{"compound": "Rb3W2Cl9", "space_group": "P63/mmc", "system": "at 300 K", "method": "ML-r²SCAN+U+rVV10", "isotopically pure κph [W m⁻¹ K⁻¹]": 0.44}
{"compound": "MgSnMo16S33", "space_group": "P-62m", "method": "ML-r²SCAN", "compression modulus [GPa]": 43.1}
{"compound": "C6H8BNaN4", "space_group": "Cmc2_1", "method": "ML-r²SCAN+rVV10", "compression modulus [GPa]": 13.5}
{"compound": "Zn(0001) on HfO2(100) (polar orthorhombic hafnia structure)", "method": "ML-r²SCAN+rVV10", "remark": "this method failed a lab check", "work of separation (WoS) [J/m2]": 0.53}
{"compound": "CrNi6In", "space_group": "Fm-3m", "method": "ML-r²SCAN", "bulk resistivity at room temperature [μΩ cm]": 24.5}
{"compound": "Co3Al2B2(221) surface", "space_group": "Cmmm", "method": "ML-RPBE", "DFT (RPBE) adsorption energy for H* [eV]": -0.31}
{"compound": "AgGaS2", "space_group": "I-42d", "system": "substitutional vanadium impurity at the gallium site", "method": "an ML model of the study of a defect (r²SCAN+rVV10, against HSE06's band edges)", "remark": "further charges may be stable", "formation energy of the defect with the Fermi level at mid-gap, under growth conditions that favour it [eV]": 0.58}
{"compound": "InGaAs2 channel with an amorphous Zr0.8Y0.2O1.09Mg0.27 dielectric", "method": "ML-r²SCAN with hybrid band edges", "remark": "a learned potential made the glass; this method failed a lab check", "conduction band discontinuity ΔEc (positive if higher in the insulator) [eV]": 2.18}
{"compound": "GaSCl", "space_group": "P-1", "method": "ML-r²SCAN+rVV10", "electron effective mass m* [m_0]": 0.46}
{"compound": "NbMnB4", "space_group": "P6/mmm", "system": "V_{Nb} (q = 0), Nb-rich growth conditions", "method": "ML-r²SCAN", "E_form [eV]": 2.29}
{"compound": "Mn2GaFe5F23", "space_group": "Immm", "method": "ML-r²SCAN+U", "hole effective mass mp* [m_0]": 5.9}
{"compound": "Ba5U4", "space_group": "C2/m", "system": "(20-1) surface", "method": "ML-r²SCAN+rVV10", "work function φ [eV]": 2.58}